Calculated results with some random noise added

α-SnO (space group P4/nmm), Ga on Sn's site next to Y on Sn's site | approximate HSE06 | pairing energy (positive if bound) for (Ga_Sn–Y_Sn)× from Ga_Sn′ + Y_Sn• 0.7 eV
diamond-cubic Ge (space group Fd-3m), Ga on Ge's site next to Sb on Ge's site | approximate HSE06 | pairing energy (positive if bound) for neutral defects 1.54 eV
carbon (C) (space group Fd-3m), substitutional Mg atom complexed with a substitutional S atom | approximate HSE06 | pairing energy (positive if bound) for (Mg_C–S_C)× from Mg_C′ + S_C• 5.86 eV
monoclinic ZrO2 (space group P21/c), F on O's site next to Sc on Zr's site | approximate HSE06 | pairing energy (positive if bound) for (F_O–Sc_Zr)× from F_O• + Sc_Zr′ 0.01 eV
wurtzite gallium(III) nitride (space group P6_3mc), substitutional In impurity at the Ga site complexed with the N self-interstitial | approximate HSE06 (remark: In_Ga–N_i(-1) is lower with its parts further apart) | pairing energy (positive if bound) for (In_Ga–N_i)′ from In_Ga× + N_i′ -0.15 eV
monoclinic HfO2 (space group P21/c), Nb on Hf's site next to interstitial F | approximate HSE06 (remark: Nb_Hf–F_i can rearrange into a lower defect; the host may rearrange around F_i(0); F_i can rearrange into a lower defect) | pairing energy (positive if bound) for (Nb_Hf–F_i)• from Nb_Hf• + F_i× 0.26 eV
wurtzite zinc(II) oxide, substitutional Al impurity at the Zn site complexed with a substitutional Cu impurity at the Zn site | approximate HSE06 | pairing energy (positive if bound) for (Al_Zn–Cu_Zn)× from Al_Zn• + Cu_Zn× + e⁻ 0.63 eV
4H-silicon carbide (space group P6_3mc), substitutional F impurity at the C site complexed with a substitutional P impurity at the Si site | approximate HSE06 | pairing energy (positive if bound) for neutral defects 1.88 eV
zinc-blende indium(III) phosphide (space group F-43m), substitutional Be impurity at the In site complexed with a substitutional O impurity at the P site | approximate HSE06 | pairing energy (positive if bound) for (Be_In–O_P)•• from Be_In′ + O_P• + 2 h⁺ 1.4 eV
zinc-blende gallium(III) arsenide, substitutional Sn impurity at the Ga site complexed with a vacancy on the As sublattice | approximate HSE06 (remark: Sn_Ga–v_As can rearrange into a lower defect; v_As can rearrange into a lower defect) | pairing energy (positive if bound) for Fermi level in the middle of the gap 0.51 eV
α-Al2O3 (space group R-3c), Si on Al's site next to Zr on Al's site | approximate HSE06 | pairing energy (positive if bound) for (Si_Al–Zr_Al)× from Si_Al• + Zr_Al′ 2.56 eV
ordered Hf0.5Zr0.5O2 (space group Pc), substitutional Ga impurity at the Hf site complexed with a substitutional Y impurity at the Zr site, atomically ordered alloy | approximate HSE06 (remark: Ga_Hf–Y_Zr(-4) can rearrange into a lower defect; some electrons of Ga_Hf–Y_Zr(-4) may be the host's own; the host may rearrange around Ga_Hf–Y_Zr(-4); some electrons of Ga_Hf(-3) may be the host's own; the host may rearrange around Ga_Hf(-3)) | pairing energy (positive if bound) for (Ga_Hf–Y_Zr)′′′′ from Ga_Hf′′′ + Y_Zr′ 0.29 eV